{"formula": "C₂₀H₂₀Br₄O₈", "sg": "I4̄3d, No. 220", "xc": "ML-r²SCAN+rVV10", "hole effective mass [mₑ]": 6}
{"formula": "Ba4 O12 W2 Zr1", "sg": "Pmmm, No. 47", "xc": "ML-r²SCAN, quasi-harmonic to first order", "mean linear thermal expansion coefficient at 300 K from r2SCAN [ppm/K]": 10}
{"formula": "Fe1 In3 Ni2", "sg": "P2₁3, No. 198", "xc": "ML-r2SCAN", "remark": "without LO-TO splitting", "highest optical phonon frequency at Γ [cm⁻¹]": 239}
{"formula": "Cl6 Ni2 Pb1", "sg": "P3̄m1, No. 164", "xc": "ML-r²SCAN+U+rVV10", "shear modulus [GPa]": 13}